Surrogate-model predictions

alpha-Al2O3 (R-3c), Y on Al's site next to Zr on Al's site
functional: ML-estimated HSE06
remark: shallow levels aren't counted
transition level above valence band (0/-1): 6.99 eV

Ge-I, Mn on Ge's site next to Te on Ge's site
functional: ML-HSE06
binding energy (positive if they attract) (Mn_Ge(-1) + Te_Ge(+2) → Mn_Ge–Te_Ge(+1)): 1.16 eV

β-Ga2O3, interstitial Li atom in the first coordination shell of Si at a site normally held by O
functional: surrogate HSE06
remark: shallow levels aren't counted
+5/+3 ionization level above the VBM: 1.76 eV

diamond cubic Si (Fd-3m), interstitial Cl next to interstitial vanadium (V, which isn't a vacancy)
functional: ML-predicted HSE06
pair binding energy for Fermi level at the conduction band minimum (> 0 is attractive): 1.41 eV

SiC (F-43m), interstitial copper diffusion, 3C, charge 0
functional: surrogate r2SCAN
migration barrier: 1.48 eV

zinc-blende CdTe, Na_Cd substitutional defect as a nearest neighbour of substitutional Be on the Cd site
functional: estimated HSE06
neutral complex dissociation energy: 0.13 eV

ceria (CeO2) (Fm-3m), substitutional N on the O sublattice next to a vacancy on the O site
functional: ML-HSE06
complex binding energy for total charge +6: -0.46 eV

Hf0.5Zr0.5O2 in hafnia's polar orthorhombic form, with Hf and Zr in alternate (001) planes, interstitial Co as a nearest neighbour of the Mn-on-Zr substitution
functional: ML-predicted HSE06
binding energy (attraction positive) for Mn_Zr(-3) + Co_i(-1) → Mn_Zr–Co_i(-4): 0.52 eV

monoclinic ZrO2 (P21/c), manganese atom at an interstitial site beside scandium at a zirconium site
functional: ML-predicted HSE06
reaction energy gain for Sc_Zr(-1) + Mn_i(+3) → Sc_Zr–Mn_i(+2): 1.08 eV

AlN (P63mc), Mo in interstitial configuration, q = +3, wurtzite
functional: estimated r2SCAN
migration barrier: 2.15 eV

C, Ti on C moving with a neighbouring V_C [-1], diamond-cubic
functional: estimated r2SCAN
migration enthalpy: 8.27 eV

Y2O3 (Ia-3), mobile interstitial Pt in the +4 charge state, bixbyite
functional: ML-predicted HSE06
hopping barrier for long-range diffusion: 1.91 eV

InP, Zr interstitial with charge 0, zinc-blende
functional: ML-HSE06
migration barrier: 1.33 eV

bulk 2H-WSe2, substitutional Mg on the W site next to a single Sc atom replacing W
functional: ML-predicted HSE06
remark: shallow levels aren't counted
transition level above valence band (-2/-3): 1.44 eV

c-BN, Si on the B site next to a N atom at an interstitial site
functional: surrogate HSE06
pair binding energy at total charge 0: 1.65 eV

AlAs (F-43m), interstitial P [-1], zinc-blende
functional: ML-estimated r2SCAN
migration barrier: 0.95 eV